Estimates for ideal, clean interfaces

We ran surrogate r2SCAN+rVV10 on a MnPt(101) (P4/mmm)/ScB2(0001) (P6/mmm) stack and found that its work of separation per unit area is 4.6 J/m².

When a Fe3C(010) (Pnma)/MoTe2(0001) (P63/mmc) stack is calculated with surrogate r2SCAN+rVV10 (remark: this method failed a lab check: work of separation), the work of separation per unit area is 1.2 J/m².